Approximate values from a learned model for possibly hypothetical materials (not simulated directly):

When trigonal As6Hg2Te13Tl3Y6 [P-3m1] is calculated with ML-DFT-HSE06, the estimated bandgap energy is 0.0 eV. We ran ML-DFT-r2SCAN on monoclinic Ga2TeTh4 [C2/m] and found that its bulk resistivity at room temperature is 80 μΩ·cm. When the La0.5Y0.5Al0.75In0.25O3–La0.5Bi0.5ScO3 heterointerface on NdScO3(001) is calculated with an ML model of a dielectric-dependent hybrid + SOC (remark: this method failed a lab check), the conduction band offset ΔE_c (positive if lower in La0.5Y0.5Al0.75In0.25O3) is -1.7 eV. We ran ML-r2SCAN+rVV10 on AgLaOS(102) with a CaSc2O4(001) overlayer (remark: this method failed a lab check) and found that its W_sep is 1.2 J m⁻². We ran ML-r2SCAN+rVV10 on the (001) facet of tetragonal Al2Ca3O6 [I4/mmm] and found that its IP is 4.4 eV. We ran ML-DFT-r2SCAN on orthorhombic Ca2HSb [Cmcm] and found that its m_h is 0.4 m₀. When the AlP(100)/MoSe2(0001) heterojunction is calculated with ML-r2SCAN+rVV10 with HSE06 band edges, the valence band offset ΔE_v (positive if lower in MoSe2) is 0.1 eV. When the (131) facet of beta-CrI6Tl4 (from the bulk band edges) is calculated with ML-DFT-HSE06, the IP is 5.6 eV. When a Cu3Au(111) contact to monolayer GaTe is calculated with ML-r2SCAN+rVV10, the rigid work of separation is 0.7 J m⁻². We ran ML-DFT-HSE06 on Na2Li4Zn2SnTeO10 [Pc] and found that its estimated bandgap energy is 3.8 eV. When Si0.49Y0.31Al0.2O1.31N0.29 glass is calculated with ML-r2SCAN+rVV10 (remark: a learned potential made the glass), the formation energy is -2.9 eV/atom. We ran ML-DFT-HSE06 on monoclinic AgCl8MnPb2 [P2/m] and found that its estimated bandgap energy is 0.1 eV. When the (110) facet of cubic HfInLiPt [F-43m] (from the bulk band edges) is calculated with ML-DFT-HSE06, the IP is 4.1 eV. When rhombohedral Ga2Mg2Pt [R-3m] is calculated with ML-DFT-r2SCAN, the estimated bandgap energy is 0.0 eV. We ran ML-DFT-r2SCAN on monoclinic AlGa2Pd3Pt6Sc12 [Cm] and found that its G is 40 GPa. When tetragonal CeCu2PuS2Se2 [P4mm] is calculated with ML-DFT-r2SCAN, the conduction-band effective mass is 9 m₀. We ran ML-DFT-r2SCAN on Ni3Ac4Si2 [Pm] and found that its estimated bandgap energy is 0.0 eV. We ran ML-r2SCAN with HSE06 band edges on Ga on Zr's site in CaY2ZrO6 [R3] (in the growth that favours it most) (remark: further charges may be stable) and found that its midgap formation energy is 0.5 eV. When orthorhombic CuGa4RhY2 [Amm2] is calculated with ML-DFT-r2SCAN, the bulk resistivity at room temperature is 29 μΩ·cm. When monoclinic AgAl6AuCuZn [Cm] is calculated with ML-DFT-r2SCAN, the bulk modulus B_0 is 100 GPa. When the Ag–Cd exchange defect in tetragonal Ag2CdGeS4 [I-42m] (charge: 0) is calculated with ML-DFT-r2SCAN, the formation energy of a pair of neighbouring anti-site defects is 0.2 eV. When Cmcm CaPtO3(010) on R-3m Sb2Te2Se(0001) is calculated with ML-r2SCAN+rVV10 (remark: this method failed a lab check), the W_sep is 0.8 J m⁻². When Ti dissolved in Pd at 550 K is calculated with ML-DFT-r2SCAN, the Gibbs energy of GB segregation is 0.0 eV. When monoclinic Hf2Mg3O12TeW [P2_1/c] is calculated with ML-DFT-r2SCAN, the G is 77 GPa. When a HfN(100) contact to monolayer GaS is calculated with ML-r2SCAN+rVV10 with HSE06 band edges (remark: this method failed a lab check), the electron Schottky barrier is 0.6 eV. We ran ML-DFT-r2SCAN on cubic Li2Se [Fm-3m] and found that its m_h is 1.0 m₀. We ran ML-r2SCAN+rVV10 on MgGa2(001) (I4/mmm) with a SrCl2(110) overlayer (remark: this method failed a lab check) and found that its W_sep is 0.4 J m⁻². We ran ML-r2SCAN+rVV10 with HSE06 band edges on P4/mmm TiAl(101) on P-3m1 TiSe2(0001) (remark: this method failed a lab check) and found that its electron Schottky barrier is 0.2 eV. When Te on F's site in ScRhF6 [R-3] is calculated with ML-r2SCAN with HSE06 band edges (remark: further charges may be stable), the (1-/0) CTL above the VBM is 3.4 eV. We ran ML-DFT-r2SCAN on rhombohedral Sb6Si5Ta4 [R-3m] and found that its formation energy from the elements is -0.1 eV/atom. We ran ML-DFT-r2SCAN on HfTh2In2Se6S3 [P-1] and found that its r2SCAN-BTE orientationally averaged lattice thermal conductivity at 300 K in the isotopically pure limit is 1.3 W m⁻¹ K⁻¹. When RuO2(110) with a Co2Al9(001) overlayer is calculated with ML-r2SCAN+rVV10 (remark: this method failed a lab check), the W_sep is 3.7 J m⁻².